# A fitted model's guesses for materials that may not exist (not first-principles results)

hexagonal Y3CuSnS7 (No. 173), Sn antisite on the Y site (Sn_Y) by ML-r2SCAN with HSE06 band edges (remark: further charges may be stable) => donor ionization energy (+/0) 1.94 eV
hexagonal Sr5O(AsO4)3 (No. 176), As antisite on the O site (As_O) by ML-r2SCAN with HSE06 band edges (remark: further charges may be stable) => donor ionization energy (+/0) 1.46 eV
monoclinic HgCd2S3 (No. 9), S-site Br (Br_S) by ML-HSE06 (remark: further charges may be stable) => donor ionization energy (+/0) 0.02 eV
ZnSn2O5 (Cmcm), Eu on Zn's site by ML-r2SCAN with HSE06 band edges (remark: further charges may be stable) => donor ionization energy (+/0) 0.52 eV
S (P3121), Cl on S's site by ML-r2SCAN+rVV10 with HSE06 band edges (remark: further charges may be stable) => donor ionization energy (+/0) 1.92 eV
tetragonal ScTaO4 (No. 88), native Sc interstitial (Sc_i) by ML-r2SCAN with HSE06 band edges (remark: further charges may be stable) => donor ionization energy (+/0) 1.01 eV
cubic GaIn3Sb4 (No. 215), In-site Si (Si_In) by ML-DD-RSH-CAM (remark: further charges may be stable) => donor ionization energy (+/0) 0.00 eV
triclinic Bi7Ta3O18 (No. 1), O-site N (N_O) by ML-r2SCAN with HSE06 band edges (remark: further charges may be stable) => donor ionization energy (+/0) 2.92 eV